Compound, Symmetry, System, Method, Remark, Result
ML ZrS3 contacted by Au(100), -, -, ML-r2SCAN+rVV10 with HSE06 band edges, this method failed a lab check, n-type Schottky barrier 0.17 eV
LaNiScP2(112), P4/nmm, -, ML-RPBE, -, DFT-RPBE adsorption energy E_ads of O -1.44 eV
NaTe7W6Mn2, P4/mmm, -, ML-r2SCAN meta-GGA, -, estimated Eg 0.00 eV
Cs3CaBr5, I4/mcm, -, ML-r2SCAN+U+rVV10, -, me* 0.40 m0
a-As14Sb17Se69, -, -, ML-r2SCAN+rVV10, a learned potential made the glass, formation energy E_f -0.06 eV/atom
AlRhO3, C2/m, "neutral oxygen-site vacancy (V_O), oxygen-rich environment", ML-r2SCAN meta-GGA, -, formation energy E_f 3.83 eV
Si4ON4, P42/n, T = 300 K, ML-r2SCAN meta-GGA, -, phonon thermal conductivity of the isotopically pure crystal 82 W/(m K)
RbMg5Br11, C2/m, -, ML-r2SCAN+rVV10, -, hole effective mass mp* 2.62 m0
MgCdMnTe3, P3m1, -, ML-HSE06 hybrid DFT, -, estimated Eg 2.52 eV
Ba2SbTe, Pbcm, -, ML-DFT (PBEsol), -, formation energy -1.38 eV/atom
BPO3, P213, -, ML-HSE06 hybrid DFT, -, estimated Eg 6.77 eV
GaSb/In0.25Al0.75As0.375Sb0.625 on GaSb(001), -, -, ML-HSE06+SOC, this method failed a lab check, valence band offset ΔEv (positive if lower in the second layer) 0.50 eV
Tl3PO4, P63, -, ML-r2SCAN meta-GGA, -, ε∞ (r2SCAN) 4.24
"β-Al0.25In0.25Ga1.5O3/β-In0.25Ga1.75O3 interface, strained to β-Al0.5In0.5GaO3 (010)", -, -, an ML model of a dielectric-dependent hybrid+SOC, this method failed a lab check, conduction band offset ΔEc (positive if lower in the first layer) -0.20 eV
NaInSeS, I212121, "indium-site vacancy (V_In), in the growth limit that most favours this defect", ML-r2SCAN+rVV10 with HSE06 band edges, further charges may be stable, E_form (EF at midgap) 2.43 eV
Pd6Ta, P-31c, -, ML-r2SCAN+rVV10, -, incompressibility 205 GPa
amorphous Al5Co83Cr6Ni6 alloy, -, -, ML-r2SCAN meta-GGA, a learned potential made the glass, mass density (ρ) 8.44 g cm⁻³
R-3m LiCoO2(0001) on I-42d CuGaS2(101), -, -, ML-r2SCAN+rVV10 with HSE06 band edges, -, valence band offset ΔEv (positive if lower in the substrate) 0.01 eV
LuAl3O6, Pca21, -, ML-r2SCANh, -, estimated Eg 6.34 eV
Mg3Ga3Co2SiPt2, Pnma, -, ML-r2SCAN meta-GGA, -, formation energy -0.50 eV/atom
Ba2Pd4GeSb3, P-4m2, -, ML-r2SCAN meta-GGA, -, estimated Eg 0.00 eV
BaCuAs, P213, Te on As's site, "an ML model of the study of a defect (r2SCAN+rVV10, against HSE06's band edges, with one trapped carrier's self-interaction removed)", further charges may be stable, E_f(defect) at EF = (EV + EC)/2 for the most favorable chemical potentials 1.30 eV
Mg2GaTaN4, Pmn21, -, ML-G0W0 with spin-orbit coupling, -, estimated Eg 4.71 eV
RhTi, P63/mmc, (10-10) surface, ML-r2SCAN meta-GGA, -, sulfur adsorption energy calculated with the r²SCAN functional -2.90 eV